These calculated values have been blurred a little, so none is exact

## alpha-Al2O3 (space group R-3c), Ge at a site normally held by Al paired with Hf on the Al sublattice at nearest-neighbour distance
approximate HSE06 results
binding energy, neutral complex from neutral partners: 2.08 eV